# ML estimates for possibly hypothetical materials

ML-r2SCAN+rVV10 with HSE06 band edges run on Ag(001) on Si-ended La2SiO5(010) (X1 oxyorthosilicate structure) finished: electron barrier height = 2.30 eV
ML-r2SCAN+rVV10 with HSE06 band edges run on Tl(0001)/lithium niobate-structured LiTaO₃(101̄0) interface finished: electron barrier height = 1.06 eV
ML-r2SCAN+rVV10 with HSE06 band edges run on Li(110) on LiF(001) (rock salt structure) finished: electron barrier height = 3.80 eV
ML-r2SCAN+rVV10 with HSE06 band edges run on Co(0001)/orthorhombic perovskite-structured YAlO₃(100) interface finished: electron barrier height = 3.26 eV
ML-r2SCAN+rVV10 with HSE06 band edges run on Ir(001)/scheelite-structured SrMoO₄(001) interface finished: electron barrier height = 1.40 eV
ML-r2SCAN+rVV10 with HSE06 band edges run on Ni(111)/rhombohedral oxyfluoride-structured YOF(0001) interface finished: electron barrier height = 3.14 eV
ML-r2SCAN+rVV10 with HSE06 band edges run on Pb(001)/scheelite-structured PbWO₄(101) interface finished: electron barrier height = 1.84 eV
ML-r2SCAN+rVV10 with HSE06 band edges run on Cu(001)/antifluorite-structured Li₂O(111) interface finished: electron barrier height = 4.61 eV
ML-r2SCAN+rVV10 with HSE06 band edges run on Al(001)/ZrO₂(111) (baddeleyite type) interface finished: electron barrier height = 0.95 eV
ML-r2SCAN+rVV10 with HSE06 band edges run on Bi(0001)/rhombohedral perovskite-structured LaAlO₃(101̄4) interface finished: electron barrier height = 1.85 eV
ML-r2SCAN+rVV10 with HSE06 band edges run on Sn(100)/La-terminated X1 oxyorthosilicate-structured La₂SiO₅(010) interface finished: electron barrier height = 2.42 eV
ML-r2SCAN+rVV10 with HSE06 band edges run on Ru(0001)/rutile-structured SnO₂(101) interface finished: electron barrier height = 0.18 eV